PNF$_{2}$ in Cmc2$_{1}$, Zn-on-P substitution (ZnP) by an ML model of the study of a defect (r²SCAN+rVV10, against HSE06's band edges, with one trapped carrier's self-interaction removed) (remark: further charges may be stable) -> defect's formation energy in mid-gap, under the growth that favours it 3.67 eV
KSc3FeOs in P3m1 by ML-r2SCAN meta-GGA -> bulk modulus 30.4 GPa
body-centered cubic tantalum, dilute-limit Mg incorporation by ML-r2SCAN meta-GGA -> heat of solution from its element 1.17 eV
TaNb2VSe8 in R3m by ML-HSE06 hybrid DFT -> predicted band gap 0.00 eV
Rb$_{2}$Te(110) (Fm-3m)/CuGaSe$_{2}$(110) (I-42d) by ML-r²SCAN+rVV10 with HSE06 band edges -> valence offset (film less substrate) -0.59 eV
Ca(BF$_{4}$)$_{2}$ (calcium tetrafluoroborate) in C2/c by ML-r2SCAN meta-GGA -> static permittivity 4.24
amorphous 88Nb$_{2}$O$_{5}$·12Al$_{2}$O$_{3}$ by ML-r²SCAN+rVV10 (remark: a learned potential made the glass) -> formation energy -2.87 eV/atom
ordered Cs$_{0.4}$Rb$_{0.6}$GaSnF$_{6}$ in Cc by ML-HSE06 hybrid DFT -> predicted band gap 5.27 eV